These calculated values have been blurred a little, so none is exact

compound & system & method & remark & trap level E$_t$ − E$_v$ (-2/0) [eV] \\
\hline
m-HfO$_2$ & Sc–Al complex ($\mathrm{Sc_{Hf}}$–$\mathrm{Al_{Hf}}$) & approximate HSE06 & the host may rearrange around Al_Hf–Sc_Hf(0) & 1.7 \\